ML estimates for materials that may not exist (not first-principles results).

* BeGaAlO4 (Pnma): ML-r2SCAN shifted to the HSE06 gap direct absorption at 589 nm 0.0 per μm
* GaRhO3 (Pnma): ML-r2SCAN shifted to the HSE06 gap direct absorption at 589 nm 0.0 per μm
* RbFe3(CrO4)2(OH)6 (R-3m): ML-r2SCAN+U shifted to the HSE06 gap direct absorption at 589 nm 0.0 per μm
* tetragonal Ra2Ca2Bi2O (I4/mmm): ML-r2SCAN+rVV10 shifted to the HSE06 gap direct absorption at 589 nm 9.3 per μm